The numbers that follow are not calculations or measurements: all are machine-learned estimates of what the specified method would give. Some random noise has been added.

As for silicon containing Cl on the Si sublattice and the Br_Si substitutional defect as nearest neighbours (remark: all defects neutral), the binding energy with ML-HSE06 comes out at about 2.71 eV.
Within the ML-HSE06 approximation, the defect-pair binding energy for SiGe, ordered as zinc blende (the real alloy is random) with a single Pd interstitial sitting right next to the C-on-Si substitution (remark: all defects neutral) takes the value about 0.2 eV.
Evaluating the interstitial detachment energy (cost of moving the added interstitial far from the cluster, all species neutral) for the defect in Si (Fd-3m) made by adding the Al interstitial to a vacancy whose nearest neighbours include one N with ML-HSE06 gives about 5.5 eV.
Modelling interstitial Nb attached to a vacancy whose nearest neighbours include four B in Ge (Fd-3m) with ML-HSE06, one finds that the neutral-interstitial binding energy is about 4.5 eV.
Next is the nearest-neighbour pair of an interstitial C atom and Ta substituting for Si in silicon, where ML-HSE06 puts the pair binding strength (energy by which the neutral pair lies below its separate neutral constituents) at about 2.6 eV.
Applied to the Pd interstitial added to the Ga2V complex in Si, ML-HSE06 gives the interstitial binding energy (relative to the existing neutral cluster and a distant neutral interstitial, positive if bound) as about 3.48 eV.
The predicted binding energy (neutral pair relative to its separate neutral parts, positive if bound) for the 1NN complex of La substituting for Si with interstitial Mn in SiGe, ordered as zinc blende (the real alloy is random), using ML-HSE06, is 2.1 eV.
Our ML-HSE06 estimate of the attachment energy (one extra neutral interstitial joining a neutral cluster, positive if bound) for a single Ti interstitial trapped by the In4V complex in Si (Fd-3m) is 1.0 eV.
The entry for a complex of interstitial Cl and the Si-on-Ge substitution at nearest-neighbour separation in germanium records the ML-HSE06 binding energy (separated minus paired, all defects neutral) as 0.1 eV.
